Surrogate-model predictions

surrogate HSE06 gives a Ca–Cu defect pair (Ca_{Hf}–Cu_{Hf}) in monoclinic hafnium dioxide an E_bind (Ca_{Hf}⁻² + Cu_{Hf}⁻¹ → (Ca_{Hf}-Cu_{Hf})⁻³, energy cost of separating the pair) of 0.29 eV.